Estimates, from a fitted model

# ML-estimated high-frequency dielectric constant; ML-estimated bandgap [eV]; ML-estimated volume per atom [Å³/atom]; ML-estimated enthalpy of formation ΔH_f [eV/atom]
AlNiCl5 3.1 3.6 22.9 -1.47
TbSbO4 3.8 4.1 12.89 -2.68
SrBe2P2 8 1.6 17.25 -0.85
PH5 2.5 8.1 12.37 0.05
RbGaO2 2.9 4.9 16.41 -2.14
Sm6TaGaO13 4.1 4.5 14.15 -3.55
Zn2PO4 2.8 5.2 12.80 -2.23
YbTiO3 5.0 1.3 11.31 -3.48
LiGd6ScSnS13 6.7 2.3 21.6 -2.00
Rb0.02K0.98ClO3 2.3 8.0 17.13 -0.83
AuMnO(AsO4) (space group P-1, triclinic) 4.6 1.8 13.06 -1.29
Rb7Tb2Br13 2.7 5.2 39.6 -2.12
Y5Gd3O12 3.7 5.5 15.16 -3.88
Na3Lu(VO4)2 (space group P-3m1, trigonal) 3.3 3.6 13.79 -2.69
La0.84In0.16N 8 1.5 17.67 -1.36
Mg2Fe12Pb2O22 5.7 1.9 11.21 -1.79
HNbGeO5 3.9 3.9 11.98 -2.18
Ca3O4 3.3 4.7 13.71 -2.89
LiBrO3 (space group P63) 3.0 5.5 13.30 -0.74
CoRh2Se4 (space group Fd-3m, cubic) 19 0.43 18.27 -0.44
Y4Sc2S2O15 3.4 6.0 12.29 -3.26
Sr4Sb2O 7.4 1.3 30.1 -1.72
KSb3 14 0.77 35.9 -0.23
Ba3LaBr3Cl6 3.3 6.4 30.4 -2.77
AlMo4Se8 (space group F-43m) 11 0.55 20.2 -0.78
Cs2N4O11 2.3 4.0 15.91 -0.71
Ti0.97S1.83Se0.17 15 0.47 19.36 -1.42
NiZnF4 2.2 6.3 11.29 -2.43
LaK0.03Rb0.97Te2 5.6 2.5 40.4 -1.66
Nb3N5 13 1.4 10.71 -0.96
Mn0.92Al0.08O2 7.9 1.3 9.93 -1.93
RbSm2Sc3O8 4.0 5.0 13.82 -3.66